| compound | functional | remark | gate threshold voltage shift [V] |
|---|---|---|---|
| stack with a mixed oxide of strontium (75%) and cerium (25%) between amorphous SiO2 and amorphous HfO2 | ML-DFT-r2SCAN | a learned potential made the glass; this method failed a lab check; the HfO2 is largely crystalline | -0.91 |
| stack with a mixed oxide of lithium (75%) and calcium (25%) between amorphous SiO2 and amorphous HfO2 | ML-DFT-r2SCAN | a learned potential made the glass; this method failed a lab check; the HfO2 is largely crystalline | -0.85 |
| stack with a mixed oxide of titanium (75%) and tungsten (25%) between amorphous SiO2 and amorphous HfO2 | ML-DFT-r2SCAN | a learned potential made the glass; this method failed a lab check; the HfO2 is largely crystalline | -0.15 |
| stack with a mixed oxide of holmium (75%) and dysprosium (25%) between amorphous SiO2 and amorphous HfO2 | ML-DFT-r2SCAN | a learned potential made the glass; this method failed a lab check; the HfO2 is largely crystalline | -0.35 |